ML-r²SCAN+rVV10 gives non-crystalline SiYHfOxNy (Si:Y:Hf = 81:12:7, O:N = 49:51) (remark: a learned potential made the glass) an elastic modulus of 150 GPa. ML-r²SCAN+rVV10 predicts that a-Ta–In–As (60 at.% Ta, 20 at.% In and 20 at.% As) (remark: a learned potential made the glass) has an elastic modulus of 115 GPa. ML-r²SCAN+rVV10 gives amorphous Hf81Sr19 oxide (remark: a learned potential made the glass) an elastic modulus of 123 GPa. ML-r²SCAN+rVV10 predicts that non-crystalline HfAlOxNy (Hf:Al = 84:16, O:N = 53:47) (remark: a learned potential made the glass) has an elastic modulus of 167 GPa.